These calculated values have been blurred a little, so none is exact

Task: estimate the approximate HSE06 result for the first-neighbour pair formed by a single H interstitial and Ge occupying one Al site in alpha-Al2O3 (R-3c).
Answer: defect-pair binding energy for Ge_Al(+1) + H_i(-1) → Ge_Al–H_i(0) 1.4 eV

Task: estimate the approximate HSE06 result for the N-on-O substitution adjacent to the La-on-Hf substitution in HfO2 (Pca21).
Answer: defect-pair binding energy for La_Hf(-1) + N_O(+1) → La_Hf–N_O(0) 0.75 eV

Q: What does approximate HSE06 give for the C_Si-C_Si pair in 3C-SiC?
A: The association energy for C_Si(0) + C_Si(0) + 2 h⁺ → C_Si–C_Si(+2) is 0.45 eV.

Task: estimate the approximate HSE06 result for a single Hf atom replacing In as a nearest neighbour of Hf occupying one In site in crystalline InGaZnO4, with Ga and Zn ordered in rows.
Answer: binding energy (positive if they attract) (Fermi level at the valence band's top) -0.23 eV